ML-r2SCAN predicts that orthorhombic La2HfFe2Ge4 [Pnma] has an elastic constant C44 of 59 GPa.
ML-r2SCAN gives monoclinic ordered Ca2Al0.5In0.5SiAs [P21/m] an elastic constant C44 of 34 GPa.
ML-r2SCAN predicts that SrC(AsO4)2 [C2/m] has an elastic constant C44 of 31 GPa.
ML-r2SCAN predicts that trigonal Pb2Sc4N3 [P-3m1] has an elastic constant C44 of 29 GPa.
ML-r²SCAN+U+rVV10 gives GeOBr [Pmmn] an elastic constant C44 of 7 GPa.
ML-r2SCAN predicts that orthorhombic Sn4O [Pmmm] has an elastic constant C44 of 18 GPa.
ML-r2SCAN predicts that orthorhombic Sc2B3C2 [Cmmm] has an elastic constant C44 of 68 GPa.
ML-r2SCAN gives orthorhombic SrLi2La2Ti3O12 [Cmcm] an elastic constant C44 of 85 GPa.
ML-r2SCAN gives TaMo3PdHg [P2/m] an elastic constant C44 of 46 GPa.
ML-r2SCAN predicts that monoclinic Ca5CoNiSn3 [C2/m] has an elastic constant C44 of 28 GPa.
ML-r2SCAN predicts that Bi2PtAg [P21/m] has an elastic constant C44 of 21 GPa.
ML-r2SCAN predicts that AsSbO4 [Pnna] has an elastic constant C44 of 23 GPa.
ML-r2SCAN predicts that LaZrO2N [Pnma] has an elastic constant C44 of 97 GPa.
ML-r²SCAN+U gives monoclinic Cu(OH)Cl [P21/c] an elastic constant C44 of 21 GPa.
ML-r2SCAN predicts that tetragonal Al2Hf2O5Se2 [I4/mmm] has an elastic constant C44 of 35 GPa.
ML-r2SCAN gives Mo2Mn3Rh3 [Pmmm] an elastic constant C44 of 125 GPa.
ML-r²SCAN+U gives Ni5Te2O12 [C2] an elastic constant C44 of 63 GPa.
ML-r2SCAN gives tetragonal Ba12Ca6Ce9RuO37 [P4/mmm] an elastic constant C44 of 43 GPa.
ML-r2SCAN predicts that MnFe3Cu15Si4Sn6 [P-3] has an elastic constant C44 of 39 GPa.
ML-r2SCAN predicts that rhombohedral Hf2CuAl3 [R-3m] has an elastic constant C44 of 97 GPa.
ML-r2SCAN gives monoclinic Zr4Ni3C5 [C2] an elastic constant C44 of 113 GPa.
ML-r2SCAN gives orthorhombic MgCuGa4 [Pmma] an elastic constant C44 of 22 GPa.
ML-r²SCAN+rVV10 predicts that hexagonal ordered AcTe0.25Se0.75 [P63/mmc] has an elastic constant C44 of 48 GPa.
ML-r2SCAN gives tetragonal NaLa3Te4 [I4/mmm] an elastic constant C44 of 6 GPa.